Every entry in this file is a machine-learned estimate of what the listed functional would return, not a calculated or measured result. Some random noise has been added.

For copper(001) on α-cristobalite-structured silica(101) with hydrogen at an areal density of 6.1 nm^-2 between them (remark: this method failed a lab check: a work of adhesion's change between two substrates), ML-predicted r2SCAN+rVV10 gives the relaxed separation work (lower of the values for leaving the impurity on the film or on the substrate) as 0.3 J m⁻².
According to ML-predicted r2SCAN+rVV10, the impurity-modified work of separation for the titanium aluminide (101)/TaN-terminated ditantalum nitride (11-21) boundary decorated with magnesium impurities at 1.4e15 cm⁻² (remark: this method has passed no lab check, and failed one on pairs that react) equals 1.8 J m⁻².
ML-predicted r²SCAN predicts the work of adhesion (energy per area to part the interface into relaxed surfaces, leaving the impurity where the energy is lower) for chromium(110) bonded to niobium nitride (001) with manganese at a dose of 1.7e14 cm^-2 in between (remark: not checked against measurements) to be about 2.96 J m⁻².
Estimated relaxed separation work for an overlayer of bismuth(0001) on B-terminated zirconium diboride (0001) with 2.14 ML of oxygen at the buried interface (remark: this method has passed no lab check, and failed one on pairs that react) (ML-predicted r2SCAN+rVV10): 0.6 J m⁻².
At the ML-predicted r²SCAN level, the work of separation (relaxed, with the impurity staying on whichever surface gives the lower energy) for the titanium nitride (001)/cobalt monosilicide (001) stack with boron at 5.2 atoms per nm² between the layers (remark: not checked against measurements) is 1.5 J m⁻².
In the case of the silver(111)/Ta-terminated tungsten carbide-structured tantalum nitride (0001) junction incorporating carbon at a dose of 1.2e15 cm^-2 (remark: not checked against measurements), the impurity-modified work of separation from ML-predicted r²SCAN is about 0.7 J m⁻².
In the ML-predicted r²SCAN description of the CuPd(110)/PtCoO2(01-12) stack with 7.7 atoms/nm² of sulfur between the layers (remark: not checked against measurements), the relaxed work of separation is 0.8 J m⁻².
